InSi3N5 (Imm2); ML-r2SCAN meta-GGA; energy separation between the two highest valence bands: 0.358 eV
Ta4InBi3O16 (P1); ML-r2SCAN meta-GGA; energy separation between the two highest valence bands: 0.197 eV
TiCuNaSe3 (C2/m); ML-r²SCAN+rVV10; energy separation between the two highest valence bands: 0.180 eV
(B6H8Se4)Cl2 (C2221); ML-r²SCAN+rVV10; energy separation between the two highest valence bands: 0.010 eV
NpRb2S3 (C2/m); ML-r²SCAN+rVV10; energy separation between the two highest valence bands: 0.006 eV
Ac2LiTlO4 (P1); ML-r2SCAN meta-GGA; energy separation between the two highest valence bands: 0.553 eV
FAsO2 (P3_121); ML-r2SCAN meta-GGA; energy separation between the two highest valence bands: 0.000 eV
C4H8N3O3Cr (P2_1); ML-r²SCAN+rVV10; energy separation between the two highest valence bands: 0.000 eV
CdRb3Br6 (R-3); ML-r²SCAN+rVV10; energy separation between the two highest valence bands: 0.007 eV
Ba2SrP2O8 (R-3m); ML-r2SCAN meta-GGA; energy separation between the two highest valence bands: 0.002 eV
C14H16F3NO2 (P-1); ML-r²SCAN+rVV10; energy separation between the two highest valence bands: 0.032 eV
Sc2AuAgO4 (P2/m); ML-r²SCAN+rVV10; energy separation between the two highest valence bands: 0.532 eV